Task: estimate the ML-r²SCAN result for the Cd2SeTe(110)/V3Rh interface.
Answer: γ_int 1.24 J m⁻²

Q: What does ML-r2SCAN+rVV10 give for a CoAl(110)/bixbyite-type In2O3(110) stack (remark: this method failed a lab check)?
A: The W_sep is 2.04 J m⁻².

Q: What does ML-r2SCAN+U give for LuTi4NbP6O27 (P-1, #2)?
A: The enthalpy of formation is -2.92 eV per atom.

Q: What does ML-r2SCAN+rVV10 give for 62.1HfO2-14.9La2O3-16.1ZrO2-6.9SiO2 glass (mol%) (remark: a learned potential made the glass)?
A: The density is 7.61 g/cm³.

Task: estimate the ML-r²SCAN result for Sc4Mo3WN12 (Pbcm, #57).
Answer: enthalpy of formation -1.07 eV per atom

Q: What does ML-HSE06+SOC give for Zn0.25Mg0.75S0.4375Te0.5625/Hg0.6875Cd0.3125S on GaP0.3125Sb0.6875(001) (remark: this method failed a lab check)?
A: The conduction band offset ΔEc (positive if lower in Zn0.25Mg0.75S0.4375Te0.5625) is -1.58 eV.

Task: estimate the ML-r2SCAN on a learned potential's paths result for gold interstitial migration in YMgAu (Pnma, #62) (path: the easiest).
Answer: barrier height for migration 0.79 eV

Task: estimate the ML-HSE result for the (0001) surface of Mg(OH)2 (P-3m1, #164) (from the bulk band edges).
Answer: ionization potential (IP) 5.47 eV

Task: estimate the ML-r²SCAN result for the copper–neodymium anti-site defect pair in Nd3CuGeS7 (P6_3, #173) (charge: 0).
Answer: formation energy of a pair of neighbouring anti-site defects 3.01 eV

Task: estimate the ML-r2SCAN+rVV10 result for a dilute Mo solute in Sb (R-3m).
Answer: impurity solution energy relative to its pure element 2.26 eV

Q: What does ML-HSE06+SOC give for the In0.5625Al0.4375P/Al0.25Ga0.75As interface, pseudomorphic on GaAs(001) (remark: this method failed a lab check)?
A: The conduction band offset ΔEc (positive if lower in In0.5625Al0.4375P) is -0.01 eV.

Task: estimate the ML-HSE06+D3 result for Ba4LiIn2ReO11 (C2/c, #15).
Answer: predicted band-gap energy 3.37 eV

Q: What does ML-r2SCAN with HSE06 band edges give for a substitutional fluorine impurity at the oxygen site (F_O) in Ca3Gd2Ta3Sb3O22 (P-1, #2) (in the growth that favours it most) (remark: further charges may be stable)?
A: The formation energy (EF = Eg/2) is 0.30 eV.

Q: What does ML-r²SCAN give for the (110) surface of Li4TiO4 (P-1, #2)?
A: The surface energy σ is 0.65 J m⁻².

Q: What does ML-r2SCAN with HSE06 band edges give for the CdSe(10-10)/LaC2 interface (remark: this method failed a lab check)?
A: The electron injection barrier is -0.41 eV.

Task: estimate the ML-r²SCAN result for crystalline IrNi on top of a-HfO2 (remark: a learned potential made the glass; this method failed a lab check).
Answer: effective metal work function 4.89 eV